Predictions of a model fitted to DFT for materials that may not exist (not simulated directly):

We ran ML-r²SCAN on Mg2SbSn in P21/m and found that its R at λ = 633 nm is 50 %.

We ran ML-r²SCAN on Sc₂IrAl intermetallic in R3 and found that its R at λ = 633 nm is 50 %.

When Ni₂TiSSe₂ in P2₁/m is calculated with ML-r2SCAN+rVV10, the R at λ = 633 nm is 37 %.

We ran ML-r²SCAN on SrInZn intermetallic in Pnma and found that its R at λ = 633 nm is 60 %.

We ran ML-r²SCAN on YGa₂Al₉ intermetallic in R3̄m and found that its R at λ = 633 nm is 82 %.

When Ti₂C (titanium carbide) in P2₁2₁2₁ is calculated with ML-r²SCAN, the R at λ = 633 nm is 47 %.

We ran ML-r²SCAN on Ba₂Cu₆AuAl intermetallic in R3̄m and found that its R at λ = 633 nm is 64 %.

We ran ML-r²SCAN on Pb₂Mo₂Ta₂TiHf in Cmmm and found that its R at λ = 633 nm is 54 %.

When Zr₃AlVZn₃ intermetallic in P1̄ is calculated with ML-r²SCAN, the R at λ = 633 nm is 54 %.

When HfNiPdAl2 in I-4m2 is calculated with ML-r²SCAN, the R at λ = 633 nm is 52 %.

We ran ML-r²SCAN on Y₃Sc₁₀Ge₆Bi₄As₄Pd₆ in Pmm2 and found that its R at λ = 633 nm is 47 %.

When YCoGe (yttrium cobalt germanide) in Cmcm is calculated with ML-r²SCAN, the R at λ = 633 nm is 48 %.

When La₄Ru₂Pd intermetallic in Fdd2 is calculated with ML-r²SCAN, the R at λ = 633 nm is 57 %.

We ran ML-r²SCAN on Nb5VIr2 in P-4m2 and found that its R at λ = 633 nm is 66 %.

We ran ML-r2SCAN+rVV10 on Ag₄CuSe₄ (silver copper selenide) in P1 and found that its R at λ = 633 nm is 28 %.

When Nb₄AgAuGe₂ (niobium silver gold germanide) in Amm2 is calculated with ML-r²SCAN, the R at λ = 633 nm is 53 %.